| crystal | space group | method | formation enthalpy with spin-orbit coupling [eV per atom] |
|---|---|---|---|
| Pr4Cr2Bi | Cmcm, No. 63 | ML-DFT (r2SCAN) | -0.22 |
| SnSb2Te6 | C2/m | ML-r2SCAN+rVV10 | -0.08 |
| Ba2ZnGe | P4/mmm | ML-r2SCAN+rVV10 | -0.43 |
| Mn3Pd4Au | Pmmm, No. 47 | ML-DFT (r2SCAN) | -0.46 |
| HfAuNiCu | Pmmm, No. 47 | ML-DFT (r2SCAN) | -0.32 |
| CsLaHgTe3 | Cmcm, No. 63 | ML-r2SCAN+rVV10 | -1.27 |
| N2PdPt9 | P4/mmm | ML-DFT (r2SCAN) | 0.07 |
| Zn8Ge4Ir3Ru | P31m | ML-DFT (r2SCAN) | -0.19 |
| Ca3Zn2Fe4 | C2/m, No. 12 | ML-DFT (r2SCAN) | 0.06 |
| Hf2RhAg2 | P4/nmm | ML-DFT (r2SCAN) | -0.37 |
| Pd4GeSi3 | R3m, No. 160 | ML-DFT (r2SCAN) | -0.37 |
| HfNI | Pmmn | ML-r2SCAN+rVV10 | -1.67 |